amorphous Ge65Zr35 oxide / ML-r2SCAN+rVV10 (remark: a learned potential made the glass) / formation energy -2.4 eV per atom
In$_{7}$Ga$_{16}$AsN$_{24}$ (13$\bar{1}$) (space group Pm) / ML-r2SCAN meta-GGA / surface formation energy 1.5 J/m^2
Co$_{3}$Al$_{3}$Sn (space group R$\bar{3}$m) / ML-r2SCAN meta-GGA / direction-averaged coefficient of linear thermal expansion (CLTE) at 300 K 11 ppm/°C
Y$_{10}$Sc$_{9}$Fe$_{6}$Pd$_{30}$ (space group P4/mmm) / ML-PBEsol + spin-orbit coupling / intrinsic resistivity at 300 K 27 uOhm cm
Li₂PdI₆ (101̄1) surface (space group P3̄1m, no. 162) / ML-r2SCAN meta-GGA / ionization energy 6.3 eV
NaCuU$_{2}$V$_{2}$O$_{12}$ (space group P2$_{1}$) / ML-HSE06 hybrid DFT / ε$_{∞}$ 3.7
1L ZrSe$_{2}$/Ir(100) / ML-r2SCAN+rVV10 with HSE06 band edges (remark: this method failed a lab check) / φ$_{Bn}$ 0.5 eV
1L WS$_{2}$/Ag(100) / ML-r2SCAN+rVV10 with HSE06 band edges (remark: this method failed a lab check) / φ$_{Bn}$ 0.5 eV
Sc$_{5}$Sb$_{3}$S (space group P6$_{3}$/mcm) / ML-r2SCAN+rVV10 / estimated band gap 0.0 eV
RaLiTeO$_{5}$ (space group Pbcn) / ML-r2SCANh / ε$_{∞}$ 3.3
a-Ta$_{0.47}$Ti$_{0.34}$Hf$_{0.19}$O$_{2.235}$ / ML-r2SCAN meta-GGA (remark: a learned potential made the glass) / static relative permittivity 21
SrFe (space group Cmcm) / ML-r2SCAN meta-GGA / formation energy per atom 0.3 eV per atom
Ti3La on amorphous ZrO2 / ML-r2SCAN meta-GGA (remark: a learned potential made the glass) / ideal work of separation with unrelaxed surfaces 3.8 J/m^2
La3Cd on amorphous Al2O3 / ML-r2SCAN meta-GGA (remark: a learned potential made the glass) / ideal work of separation with unrelaxed surfaces 2.9 J/m^2
Zr$_{3}$Zn$_{2}$Al (112) (space group P4/mmm) / ML-r2SCAN meta-GGA / meta-GGA (r2SCAN) adsorption energy for *O -3.1 eV
Cs$_{4}$MgPb$_{3}$I$_{8}$Br$_{4}$ (0001) (space group P3) / ML-r2SCAN+rVV10 / surface formation energy 0.2 J/m^2
Pd$_{3}$Co/Al$_{2}$O$_{3}$ interface, with 7 interfacial O atoms per nm² / ML-r2SCAN meta-GGA (remark: a learned potential made the glass) / ideal work of separation with unrelaxed surfaces 1.9 J/m^2
SbAsTe$_{3}$ (space group C2/m) / ML-r2SCAN meta-GGA / modulus of rigidity 13 GPa
Ba$_{3}$Zn$_{8}$Al$_{3}$ (space group Immm) / ML-r2SCAN meta-GGA / plasma frequency ω$_{p}$ 3.5 eV
Dy$_{2}$YAlO$_{6}$ (space group P2$_{1}$/c), neutral vacant oxygen site, O-rich conditions / ML-r2SCAN meta-GGA / defect formation enthalpy ΔH$_{f}$ 7.1 eV
a-Fe$_{0.61}$B$_{0.35}$P$_{0.04}$ / ML-r2SCAN meta-GGA (remark: a learned potential made the glass; the modulus is about 15% above a fully relaxed glass's) / Young's modulus 214 GPa
AgGaSe2 (space group I-42d), N on Se's site, in the growth that favours it most / ML-r2SCAN with HSE06 band edges (remark: further charges may be stable) / formation energy with the Fermi level at midgap 2.4 eV
LuCo₃CuB (space group P6/mmm, no. 191) / ML-r2SCAN meta-GGA / modulus of rigidity 68 GPa
In0.8125Al0.1875As/Hg0.375Mg0.625Se on GaSb(001) / ML-HSE06 + spin-orbit coupling (remark: this method failed a lab check) / E$_{v}$(In$_{0.8125}$Al$_{0.1875}$As) - E$_{v}$(Hg$_{0.375}$Mg$_{0.625}$Se) 0.8 eV